Al3Ra3As5 (R-3c) | ML-r2SCAN+rVV10 | C33: 70 GPa
Zr4GaC2As (P-6m2) | ML-r²SCAN | C33: 266 GPa
Y2Hf2O5S2 (I4/mmm) | ML-r²SCAN | C33: 205 GPa
Ga2CS (P-4) | ML-r²SCAN | C33: 182 GPa
Cs2SbAs2 (Fmmm) | ML-r2SCAN+rVV10 | C33: 29 GPa
Sr2Zn3Cd5Se10 (Pmc21) | ML-r2SCAN+rVV10 and r2SCAN | C33: 79 GPa
Ru5VZr6 (Immm) | ML-r²SCAN | C33: 286 GPa
PdThSb (P6_3/mmc) | ML-r2SCAN+rVV10 | C33: 133 GPa
GaN2F4 (P2/m) | ML-r2SCAN+U+rVV10 | C33: 18 GPa
V5GeHf2 (I4/mcm) | ML-r²SCAN | C33: 212 GPa
Ni3EuGe2 (P6_3/mmc) | ML-r²SCAN | C33: 139 GPa
CuLa2SbSe5 (Ima2) | ML-r²SCAN | C33: 90 GPa
Y3PdK3O8 (P3m1) | ML-r²SCAN | C33: 131 GPa
Mg3ZrAs4 (P3m1) | ML-r²SCAN | C33: 113 GPa
Al3Au2PdHo3 (P-62m) | ML-r²SCAN | C33: 132 GPa
NiRuCoV (Pmmm) | ML-r²SCAN | C33: 333 GPa